Surrogate-model predictions

crystal	symmetry	case	method	migration barrier [eV]
zinc-blende BN	#216	diffusion of the Li_B-Va_B complex, q = -5	estimated DFT-r2SCAN	3.11
bixbyite Y2O3	#206	diffusion of the Ti_Y-Va_Y complex, q = -3	ML-predicted DFT-HSE06	2.68
wurtzite BeO	#186	diffusion of the Ta_Be-Va_Be complex, q = +1	ML-predicted DFT-HSE06	2.67
diamond-cubic Si	#227	diffusion of the Fe_Si-Va_Si complex, q = +1	ML-DFT-r2SCAN	1.37
Ga2O3	C2/m	Al migration by the interstitial mechanism, β-phase, charge +1	ML-estimated DFT-r2SCAN	1.38
diamond-cubic Ge	#227	diffusion of the Te_Ge-Va_Ge complex, q = 0	surrogate DFT-r2SCAN	1.21
zinc-blende GaAs	#216	diffusion of the C_As-Va_As complex, q = -2	ML-predicted DFT-HSE06	2.72
ordered zinc-blende GaInAs2	#115	migration of the Re interstitial, q = +2	ML-predicted DFT-r2SCAN	0.93
3C-SiC	#216	diffusion of the Cd_Si-Va_Si complex, q = 0	surrogate DFT-r2SCAN	5.21
rutile GeO2	#136	migration of the Ga interstitial, q = +1	estimated DFT-r2SCAN	0.52
zinc-blende BAs	#216	diffusion of the Hf_B-Va_B complex, q = 0	estimated DFT-r2SCAN	4
In2O3	Ia-3	Ni migration by the vacancy mechanism, bixbyite, on In's site, paired with a vacancy of In, charge -3	ML-DFT-r2SCAN	2
tetragonal ZrO2	#137	migration of the B interstitial, q = -1	ML-estimated DFT-r2SCAN	1.59
ZrSiO4	I41/amd	S migration by the interstitial mechanism, zircon-type, charge -2	surrogate DFT-r2SCAN	0.36
diamond-cubic C	#227	migration of the Pt interstitial, q = +1	ML-estimated DFT-r2SCAN	3.33
polar orthorhombic HfO2	#29	migration of the Mn interstitial, q = +1	ML-DFT-r2SCAN	2.27
LaAlO3	R-3c	Pt migration by the interstitial mechanism, rhombohedral, charge +2	surrogate DFT-r2SCAN	2.47
tetragonal TiSrO3	#140	migration of the Ba interstitial, q = +2	ML-estimated DFT-r2SCAN	1.6
garnet Al5Y3O12	#230	migration of the Ge interstitial, q = +4	ML-DFT-r2SCAN	1.35
zinc-blende CdTe	#216	migration of the Cr interstitial, q = +3	ML-DFT-r2SCAN	1.04
Sc2O3	Ia-3	As migration by the vacancy mechanism, bixbyite, on O's site, paired with a vacancy of O, charge -1	ML-estimated DFT-r2SCAN	3.18
zinc-blende GaSb	#216	migration of the La interstitial, q = +3	ML-predicted DFT-r2SCAN	1.43
cuprite Cu2O	#224	migration of the Pd interstitial, q = 0	ML-predicted DFT-r2SCAN	0.56
fluorite-type CaF2	#225	migration of the Cr interstitial, q = 0	ML-DFT-r2SCAN	1.1